# Neural-network predictions for possibly hypothetical materials (not calculations)

ML-r²SCAN+rVV10 with HSE06 band edges run on Lu2Sn2O7(110) on K2Se3(100) finished: valence offset (film less substrate) = -1.86 eV
ML-r²SCAN+rVV10 run on (Br2O)(SO2F2)3(102) surface (P1, triclinic) finished: surface energy = 0.14 J/m2
ML-r²SCAN run on Fe2Ni (I4/mmm), (110) surface finished: work function = 4.81 eV
ML-r²SCAN+rVV10 run on Sr2H2IBr (P4mm, tetragonal) finished: electron effective mass = 0.49 m_e
ML-r²SCAN+rVV10 with HSE06 band edges run on SrBi2Ta2O9(100) on WSe2(0001) finished: valence offset (film less substrate) = -2.92 eV
ML-r²SCAN run on SrCaAlGe3 (Fmmm), (010) surface finished: work function = 2.81 eV
ML-r²SCAN+rVV10 run on P63/mcm Ti5Si3(0001) on Fm-3m Yb(100) (remark: this method failed a lab check) finished: work of separation = 2.34 J/m²
ML-HSE06 run on ordered Cs0.5Rb1.5CuGa (P3m1, trigonal) finished: estimated band gap = 0.00 eV
ML-r²SCAN run on Pd2GaSb2 (I4/mmm, tetragonal) finished: estimated band gap = 0.00 eV
ML-r²SCAN run on Pd5AuAs(203) surface (P4/mmm, tetragonal) finished: work function = 4.96 eV
ML-r²SCAN run on Pt4Rh (R-3m), (11-26) surface finished: surface energy = 1.94 J/m2
ML-HSE06 run on LaCrGeO5 (Pbam) finished: electronic permittivity = 4.09